Machine-learning estimates for possibly hypothetical materials (not calculations):

Task: estimate the ML-r²SCAN+rVV10 result for CsCu2SbCl6 (R-3).
Answer: valence-band hole effective mass 18.9 m₀